orthorhombic KGa(BH<sub>4</sub>)<sub>4</sub> (Fddd) was studied in ML-DFT-r2SCAN (remark: without LO-TO splitting), where its maximum zone-center phonon frequency (no LO-TO splitting) equals 2545 cm⁻¹. Within ML-DFT-r2SCAN, a (021)-oriented orthorhombic Ca<sub>2</sub>Mg<sub>3</sub>Ag<sub>9</sub> surface (C222) is found to have a vacuum work function of 3.58 eV. Within ML-DFT-r2SCAN, a single Hf ↔ Si site swap in orthorhombic Hf<sub>7</sub>Si (Pnma) (charge: 0) is found to have an E<sub>f</sub> (close antisite pair) of 1.55 eV. a film of Ir(001) on CrB-structured VB(101) was studied in ML-r2SCAN+rVV10 (remark: this method failed a lab check), where its work of separation (WoS) equals 5.50 J m⁻².